glassy 44.8ZnO–40.2SiO$_{2}$–11.5Ta$_{2}$O$_{5}$–3.4La$_{2}$O$_{3}$ (mol%)
functional: an ML model of a learned potential
density: 4.54 g/cm³

glassy 79.5SiO$_{2}$–15.1La$_{2}$O$_{3}$–5.4Y$_{2}$O$_{3}$ (mol%)
functional: an ML model of a learned potential
density: 3.60 g/cm³

amorphous Sb87Sr13 oxynitride with 40% N
functional: an ML model of a learned potential
density: 4.98 g/cm³

glassy 80.2SiO$_{2}$–10.8La$_{2}$O$_{3}$–9Al$_{2}$O$_{3}$ (mol%)
functional: an ML model of a learned potential
density: 3.05 g/cm³

amorphous As91Y9 oxide
functional: an ML model of a learned potential
density: 3.66 g/cm³

amorphous Al49Si48La3 oxide
functional: an ML model of a learned potential
density: 2.62 g/cm³

amorphous Si58Al26Sc12La4 oxynitride with 16% N
functional: an ML model of a learned potential
density: 2.88 g/cm³

glassy Ga$_{26}$Se$_{74}$
functional: an ML model of a learned potential
density: 4.42 g/cm³

glassy 61.3SiO$_{2}$–15.6La$_{2}$O$_{3}$–23.1TiO$_{2}$ (mol%)
functional: an ML model of a learned potential
density: 3.77 g/cm³

amorphous Ge29Ga11S60
functional: an ML model of a learned potential
density: 3.17 g/cm³

amorphous As17Sb9Ge8Se53Te13
functional: an ML model of a learned potential
density: 4.59 g/cm³

glassy As$_{62}$Si$_{3}$Se$_{35}$
functional: an ML model of a learned potential
density: 4.27 g/cm³

amorphous Sc45Ta41Si14 oxide
functional: an ML model of a learned potential
density: 5.33 g/cm³

amorphous Sb14Ga5Ge81
functional: an ML model of a learned potential
density: 5.06 g/cm³

amorphous As66Ta19Al15 oxide
functional: an ML model of a learned potential
density: 4.16 g/cm³

amorphous Y40Si40Al20 oxide
functional: an ML model of a learned potential
density: 3.66 g/cm³

glassy Si$_{31}$Sb$_{3}$Se$_{30}$Te$_{36}$
functional: an ML model of a learned potential
density: 3.81 g/cm³

glassy Si$_{12}$Sb$_{9}$Se$_{38}$Te$_{41}$
functional: an ML model of a learned potential
density: 4.71 g/cm³

glassy Si$_{0.61}$Mg$_{0.39}$O$_{0.98}$N$_{0.42}$
functional: an ML model of a learned potential
density: 2.73 g/cm³

glassy Sb$_{28}$Se$_{46}$Te$_{26}$
functional: an ML model of a learned potential
density: 5.41 g/cm³

glassy 68.4SiO$_{2}$–17.8La$_{2}$O$_{3}$–13.8Al$_{2}$O$_{3}$ (mol%)
functional: an ML model of a learned potential
density: 3.57 g/cm³

glassy Si$_{0.69}$La$_{0.18}$Y$_{0.13}$O$_{1.684}$N$_{0.107}$
functional: an ML model of a learned potential
density: 3.49 g/cm³

glassy 50.6TiO$_{2}$–23.5Ta$_{2}$O$_{5}$–25.9SiO$_{2}$ (mol%)
functional: an ML model of a learned potential
density: 4.82 g/cm³

glassy Sb$_{31}$Ge$_{16}$As$_{12}$Te$_{36}$Se$_{5}$
functional: an ML model of a learned potential
density: 5.67 g/cm³

glassy Ge$_{26}$Sb$_{17}$Si$_{5}$Te$_{52}$
functional: an ML model of a learned potential
density: 5.46 g/cm³

glassy 45.2SiO$_{2}$–19Al$_{2}$O$_{3}$–35.7SrO (mol%)
functional: an ML model of a learned potential
density: 3.18 g/cm³

glassy Ge$_{24}$Te$_{53}$Se$_{23}$
functional: an ML model of a learned potential
density: 4.94 g/cm³

glassy As$_{34}$Si$_{14}$Se$_{44}$S$_{8}$
functional: an ML model of a learned potential
density: 3.59 g/cm³

glassy 50.5Ta$_{2}$O$_{5}$–19.6La$_{2}$O$_{3}$–16.8Al$_{2}$O$_{3}$–13.1SiO$_{2}$ (mol%)
functional: an ML model of a learned potential
density: 6.09 g/cm³

amorphous As35Ga16S49
functional: an ML model of a learned potential
density: 3.46 g/cm³

amorphous Sb51Al49 oxynitride with 21% N
functional: an ML model of a learned potential
density: 4.37 g/cm³

glassy As$_{20}$Ga$_{8}$Se$_{66}$Te$_{6}$
functional: an ML model of a learned potential
density: 4.42 g/cm³